Task: estimate the ML-r2SCAN+rVV10 result for cobalt sulfoantimonide (CoSbS) (space group P213).
Answer: bulk modulus 127 GPa

Task: estimate the ML-r2SCAN+rVV10 result for the single-layer antimony telluride/Td-WTe2 interface.
Answer: unrelaxed work of separation 0.26 J/m²

Q: What does ML-DFT-r2SCAN give for the (011) CuSi2 surface (space group Imma)?
A: The work function is 4.74 eV.

Q: What does ML-DFT-r2SCAN give for the Ca–Al exchange defect in CaMn4Al2Zn6 (space group R3m) (charge: 0)?
A: The energy to exchange two nearby atoms is 1.48 eV.

Task: estimate the ML-r2SCAN+rVV10 result for cubic titanium nitride (100) deposited on cubic gallium antimonide (110) (remark: this method failed a lab check).
Answer: work of separation 0.73 J/m²

Q: What does ML-DFT-r2SCAN give for a neutral B vacancy in CaAc2B10O19 (space group C2) (B-rich)?
A: The formation energy is 9.34 eV.

Task: estimate the ML-r2SCAN and PBEsol+U result for double perovskite Ba2CoWO6.
Answer: electronic permittivity 5.37

Q: What does ML-r2SCAN+rVV10 give for glassy 49.3B2O3–50.7TiO2 (mol%) (remark: a learned potential made the glass)?
A: The density is 2.64 g/cm³.

Task: estimate the ML-r2SCAN+U+rVV10 result for the (02-21) KB4O6 surface (space group P-3).
Answer: ionization potential 5.18 eV

Task: estimate the ML-DFT-r2SCAN result for BaMgIn (space group P1).
Answer: bulk modulus 26.6 GPa

Q: What does ML-DFT-r2SCAN give for Zr8Ta2SiH8 (space group I4/mmm)?
A: The formation energy is -0.47 eV per atom.

Task: estimate the ML-DFT-r2SCAN result for YAl3N4 (space group P-43m) (remark: without LO-TO splitting).
Answer: highest zone-center phonon frequency 751 cm⁻¹

Q: What does ML-DFT-r2SCAN give for Sc5In3 (space group P63/mcm)?
A: The plasma frequency is 1.78 eV.

Q: What does ML-DFT-HSE06 give for O vacancy in Pr2O3 (space group Ia-3) (remark: further charges may be stable; 4f levels left out)?
A: The transition level above valence band (+1/0) is 4.08 eV.

Q: What does ML-r2SCAN+U give for Al4Cr2IrRhO4 (space group Cmmm)?
A: The predicted band gap is 0.00 eV.

Q: What does ML-DFT-r2SCAN give for the (0001) surface of lithium fluoride (LiF) (space group P63/mmc)?
A: The surface energy is 0.53 J/m².

Task: estimate the ML model of the study of a defect (r2SCAN, against HSE06's band edges) result for the C interstitial (C_i) in CdCa2O3 (space group P-3m1) (remark: further charges may be stable).
Answer: defect's formation energy in mid-gap, under the growth that favours it 4.27 eV

Task: estimate the ML-r2SCAN+rVV10 result for glassy 28.9Al2O3–26.3Ta2O5–20.2La2O3–24.6TiO2 (mol%) (remark: a learned potential made the glass).
Answer: Young's modulus 103 GPa

Task: estimate the ML-DFT-r2SCAN result for Sn4Y3TaN8 (space group R-3m).
Answer: formation energy -0.71 eV per atom

Task: estimate the ML-DFT-HSE06 result for Cs3MoO4(OH)2·H2O (space group P21/c).
Answer: predicted band gap 4.71 eV

Task: estimate the ML-r2SCAN+U result for Mg14ZnNiTe8Se8 (space group P4/mmm) (calculated at 300 K).
Answer: isotopically pure lattice thermal conductivity 3.8 W/(m K)

Q: What does an ML model of a learned potential give for amorphous As17Ga16Se48S19?
A: The density is 4.05 g/cm³.

Task: estimate the ML-r2SCAN+rVV10 result for double-layer Al3S2 (remark: this method failed a lab check).
Answer: work of separation 0.289 J/m²

Q: What does ML-r2SCAN on a learned potential's paths give for P migration by the vacancy mechanism in PrP3O9·3H2O (space group P-6) (charge: -1, path: the easiest)?
A: The migration barrier is 1.76 eV.